- Ba3Hf electrode on HfSiO4: ML-DFT-r2SCAN (remark: a learned potential made the glass) unrelaxed work of separation 2.63 J/m²
- Ca31 V1 (No. 123): ML-DFT-r2SCAN energy of formation 0.06 eV per atom
- Ba1 In2 O4 (No. 12): ML-DFT-HSE06 electronic permittivity 3.75
- La2 N3 (No. 113): ML-DFT-r2SCAN predicted band gap 0.00 eV
- AlAs/ZnS0.3125Te0.6875 on GaAs(001): ML-HSE06 with spin–orbit coupling (remark: this method failed a lab check) hole barrier from the first layer into the second -0.46 eV
- Ca1 Ge1 N2 (No. 33), vacant Ca site: ML-r²SCAN with HSE06 band edges (remark: further charges may be stable) transition level above valence band (+1/0) 0.65 eV
- Ti (No. 194), dilute-limit Rh incorporation: ML-DFT-r2SCAN heat of solution from its element -0.89 eV
- YTh2ScTi2As6 (P4mm): ML-DFT-r2SCAN predicted band gap 0.00 eV